Formula  Space group  System  Method  Remark  Result
InGe₆As₈  #148  -  ML-r²SCAN+rVV10  -  G-modulus 17.6 GPa
non-crystalline Y₂₆Si₉Ti₂.₆O₆₂.₃  -  -  ML-r2SCAN  a learned potential made the glass  energy of formation -3.47 eV atom⁻¹
Au₂NiS₄  #40  -  ML-r2SCAN  -  G-modulus 13.8 GPa
Li₂KBO₃  #62  -  ML-r2SCAN  -  CBM effective mass 0.59 m₀
non-crystalline W₁₄.₅Ge₆.₄Sn₄.₇Y₃.₅O₇₀.₉  -  -  ML-r²SCAN+rVV10  a learned potential made the glass  E-modulus 49.3 GPa
interface of β-(AlₓIn₁₋ₓ)₂O₃ (x = 0.75) with β-(AlₓGa₁₋ₓ)₂O₃ (x = 0.375), pseudomorphic on β-Al₀.₂₅Ga₁.₇₅O₃(−201)  -  -  an ML model of a dielectric-dependent hybrid with spin–orbit coupling  this method failed a lab check  CBO (β-Al₀.₇₅Ga₁.₂₅O₃ relative to β-Al₁.₅In₀.₅O₃) -0.38 eV
Pnma YScO₃(100) on Fm-3m MgO(100)  -  -  ML-r²SCAN+rVV10  this method failed a lab check  interface separation energy 1.00 J m⁻²
IrRuScSi₂  #119  -  ML-r2SCAN  -  formation enthalpy -0.99 eV atom⁻¹
interface of In₀.₂₅Ga₀.₇₅As₀.₈₁₂₅Sb₀.₁₈₇₅ with In₀.₆₈₇₅Al₀.₃₁₂₅As₀.₆₈₇₅P₀.₃₁₂₅, pseudomorphic on GaSb(001)  -  -  ML-HSE06 with spin–orbit coupling  this method failed a lab check  VBO (In₀.₂₅Ga₀.₇₅As₀.₈₁₂₅Sb₀.₁₈₇₅ relative to In₀.₆₈₇₅Al₀.₃₁₂₅As₀.₆₈₇₅P₀.₃₁₂₅) 0.46 eV
(001)-oriented RbF surface  #63  -  ML-r2SCAN  -  surface energy γ 0.29 J m⁻²
largely disordered Lu₃Nb/a-Al₂O₃ interface  -  -  ML-r2SCAN  a learned potential made the glass; this method failed a lab check  effective metal work function 3.31 eV
(010)-oriented GeSe₂ surface  #72  from the bulk band edges  ML-r²SCAN+rVV10  -  valence band maximum below the vacuum level 5.95 eV
(010)-oriented Hf₃SiC surface  #63  -  ML-r2SCAN  -  WF 4.79 eV
(001)-oriented OsB₄O₂N₄ surface  #2  -  ML-r2SCAN  -  valence band maximum below the vacuum level 5.34 eV
(10-10)-oriented Ba₆N₂S₃ surface  #167  -  ML-r2SCAN  -  surface energy γ 0.49 J m⁻²
amorphous W60Al26Hf14 oxide  -  -  ML-r²SCAN with HSE06's shift  a learned potential made the glass; this method failed a lab check  predicted Tauc band gap 4.24 eV
non-crystalline Ge₁₉.₉Si₁₀.₅Ba₄.₅O₆₅.₂  -  -  ML-r²SCAN with HSE06's shift  a learned potential made the glass; this method failed a lab check  predicted Tauc band gap 4.98 eV
Y3Ti5N8  R-3m  -  ML-r2SCAN  -  predicted E_gap 0.00 eV
(001)-oriented Al₃CuP₂Se₂ surface  #115  -  ML-r²SCAN+rVV10  -  valence band maximum below the vacuum level 5.51 eV
(111)-oriented Cd₂Mg₃S₅ surface  #61  -  ML-r²SCAN+D4  -  valence band maximum below the vacuum level 6.19 eV
Pd₂Hf₃Ho  #26  -  ML-r2SCAN  4f levels left out  predicted E_gap 0.00 eV
PbRhBi₄Cs₃  #55  -  ML-r²SCAN+rVV10  -  compression modulus 17.5 GPa
NbPt2 on Si(111), with segregated Pd  -  -  ML-r²SCAN with HSE06 band edges  this method failed a lab check  φ_Bn 0.70 eV
interface of MgS₁₋ₓSeₓ (x = 0.625) with AlAs₁₋ₓSbₓ (x = 0.25), pseudomorphic on InP(001)  -  -  ML-HSE06 with spin–orbit coupling  this method failed a lab check  VBO (MgS₀.₃₇₅Se₀.₆₂₅ relative to AlAs₀.₇₅Sb₀.₂₅) -1.99 eV
GaCrRh2S6  C2/c  -  ML-HSE06  -  predicted E_gap 1.35 eV
film of Fddd Ag₂SeO₄(001) on C2/m Sb₂AsS₂(20-1)  -  -  ML-r²SCAN+rVV10 with HSE06 band edges  -  VBO (Ag₂SeO₄ relative to Sb₂AsS₂) -1.71 eV
AlAg₂Ba₂  #15  -  ML-r2SCAN  -  plasma energy ħω_p 2.40 eV
B₃Tl₂Se₂  #166  -  ML-r²SCAN+rVV10, quasi-harmonic to first order  -  mean linear thermal expansion coefficient at 300 K from r2SCAN 18.8 ppm/°C
NbThGe  #129  -  ML-r2SCAN  -  ρ(300 K) 28.3 μΩ-cm
RbTeOF5  P1  -  ML-r2SCAN  -  predicted E_gap 3.60 eV
Ge/GaAs0.0625Sb0.9375 on GaAs(110)  -  -  ML-HSE06 with spin–orbit coupling  this method failed a lab check  VBO (Ge relative to GaAs₀.₀₆₂₅Sb₀.₉₃₇₅) -0.49 eV
O₂ZrF₅  #65  -  ML-HSE06  -  electronic contribution to the dielectric constant 3.62